Task: estimate the ML-r²SCAN+rVV10 with HSE06 band edges result for Pnnm RuAs2(001) on P31c Si3N4(10-10).
Answer: barrier height for holes going from RuAs2 to Si3N4 1.5 eV

Q: What does ML-r²SCAN+rVV10 with HSE06 band edges give for the Ba4As2O(001) (I4/mmm)/SrSe(100) (Fm-3m) interface?
A: The barrier height for holes going from Ba4As2O to SrSe is 1.3 eV.

Q: What does ML-r²SCAN+rVV10 with HSE06 band edges give for the Ba3As2O8(0001) (R-3m)/InS(101) (Pnnm) interface?
A: The barrier height for holes going from Ba3As2O8 to InS is -2.7 eV.

Task: estimate the ML-r²SCAN+rVV10 with HSE06 band edges result for P-3m1 MgI2(0001) on R-3m NaRhO2(0001).
Answer: barrier height for holes going from MgI2 to NaRhO2 -3.2 eV

Task: estimate the ML-r²SCAN+rVV10 with HSE06 band edges result for the SrS2(112) (I4/mcm)/Al5C3N(0001) (P6_3/mmc) interface.
Answer: barrier height for holes going from SrS2 to Al5C3N 0.4 eV

Task: estimate the ML-r²SCAN+rVV10 with HSE06 band edges result for the ZrCoBi(110) (F-43m)/Si3N4(0001) (P6_3/m) interface.
Answer: barrier height for holes going from ZrCoBi to Si3N4 1.1 eV

Q: What does ML-r²SCAN+rVV10 with HSE06 band edges give for the MgAl2O4(100) (Fd-3m)/GeS(100) (Pnma) interface?
A: The barrier height for holes going from MgAl2O4 to GeS is -3.8 eV.

Q: What does ML-r²SCAN+rVV10 with HSE06 band edges give for the ScCl3(0001) (R-3)/ZnGa2O4(100) (Fd-3m) interface?
A: The barrier height for holes going from ScCl3 to ZnGa2O4 is 0.4 eV.

Q: What does ML-r²SCAN+rVV10 with HSE06 band edges give for the InP(110) (F-43m)/CuAlS2(101) (I-42d) interface, lattice match 2?
A: The barrier height for holes going from InP to CuAlS2 is 0.4 eV.

Q: What does ML-r²SCAN+rVV10 with HSE06 band edges give for the KI(100) (Fm-3m)/CdP2(100) (Pna2_1) interface?
A: The barrier height for holes going from KI to CdP2 is -1.9 eV.

Task: estimate the ML-r²SCAN+rVV10 with HSE06 band edges result for Pca21 HfO2(110) on I4/mmm Ca4Bi2O(001).
Answer: barrier height for holes going from HfO2 to Ca4Bi2O -4.8 eV

Task: estimate the ML-r²SCAN+rVV10 with HSE06 band edges result for the Cs2HgO2(001) (I4/mmm)/Cu2SiSe3(010) (Cc) interface.
Answer: barrier height for holes going from Cs2HgO2 to Cu2SiSe3 0.6 eV

Task: estimate the ML-r²SCAN+rVV10 with HSE06 band edges result for the InF3(01-12) (R-3c)/SnO2(101) (P4_2/mnm) interface.
Answer: barrier height for holes going from InF3 to SnO2 -2.2 eV

Task: estimate the ML-r²SCAN+rVV10 with HSE06 band edges result for the SmSI(0001) (R-3m)/SrTiO3(100) (Pm-3m) interface (remark: 4f levels left out).
Answer: barrier height for holes going from SmSI to SrTiO3 0.0 eV

Q: What does ML-r²SCAN+rVV10 with HSE06 band edges give for the PrScO3(100) (Pnma)/CdS(110) (F-43m) interface, lattice match 2 (remark: 4f levels left out)?
A: The barrier height for holes going from PrScO3 to CdS is -1.2 eV.

Q: What does ML-r²SCAN+rVV10 with HSE06 band edges give for the SnF4(001) (I4/mmm)/BeTe(100) (F-43m) interface?
A: The barrier height for holes going from SnF4 to BeTe is -5.3 eV.

Task: estimate the ML-r²SCAN+rVV10 with HSE06 band edges result for the NaYS2(0001) (R-3m)/Ca3Ti2O7(100) (Cmc2_1) interface.
Answer: barrier height for holes going from NaYS2 to Ca3Ti2O7 0.5 eV

Q: What does ML-r²SCAN+rVV10 with HSE06 band edges give for Amm2 BaTiO3(100) on Fm-3m SrSe(100)?
A: The barrier height for holes going from BaTiO3 to SrSe is -2.3 eV.

Task: estimate the ML-r²SCAN+rVV10 with HSE06 band edges result for the Ba2ZnSb2(010) (Ibam)/PtS(101) (P4_2/mmc) interface.
Answer: barrier height for holes going from Ba2ZnSb2 to PtS 0.6 eV

Task: estimate the ML-r²SCAN+rVV10 with HSE06 band edges result for R-3 SbI3(10-11) on Fd-3m C(111).
Answer: barrier height for holes going from SbI3 to C 0.6 eV

Q: What does ML-r²SCAN+rVV10 with HSE06 band edges give for F-43m AlP(110) on R-3 Ba2BiSbO6(01-12)?
A: The barrier height for holes going from AlP to Ba2BiSbO6 is 0.1 eV.

Task: estimate the ML-r²SCAN+rVV10 with HSE06 band edges result for the CdS(11-20) (P6_3mc)/Cd2GeAs4(001) (Pnma) interface.
Answer: barrier height for holes going from CdS to Cd2GeAs4 -1.4 eV

Task: estimate the ML-r²SCAN+rVV10 with HSE06 band edges result for the RbLaS2(0001) (R-3m)/GaN(11-20) (P6_3mc) interface.
Answer: barrier height for holes going from RbLaS2 to GaN 2.5 eV

Task: estimate the ML-r²SCAN+rVV10 with HSE06 band edges result for the MgBr2(0001) (P-3m1)/ZrMo2O8(20-1) (C2/c) interface.
Answer: barrier height for holes going from MgBr2 to ZrMo2O8 1.2 eV